ML-DFT-r2SCAN predicts that a dilute Te solute in Pd in Fm-3m has a heat of solution from its element of -0.84 eV.
ML-DFT-r2SCAN predicts that a dilute Cu solute in W in Pm-3n has a heat of solution from its element of 1.23 eV.